Estimates for ideal, clean interfaces

Task: estimate the ML-r2SCAN+rVV10 result for Pnma BaH$_{2}$(100) with a P4/mbm Hf$_{3}$Ge$_{2}$(111) overlayer (remark: this method failed a lab check: work of separation).
Answer: interface separation energy 1.7 J m-2

Task: estimate the ML-r2SCAN+rVV10 result for Pm-3m LiTl(111) with a Pm-3m TaIr$_{3}$(111) overlayer.
Answer: interface separation energy 2.8 J m-2